PdF in #194 was studied in ML-r2SCAN meta-GGA, where its bulk modulus equals 98 GPa.

Within ML-r2SCAN meta-GGA, Nb2SiMo2Rh5 in #65 is found to have a bulk modulus of 270 GPa.

Within ML-r2SCAN+rVV10, Mg8Zn3NbSe12 in #1 is found to have a bulk modulus of 54 GPa.

ScAl28AsC14Se8S7 in #2 was studied in ML-r2SCAN meta-GGA, where its bulk modulus equals 68 GPa.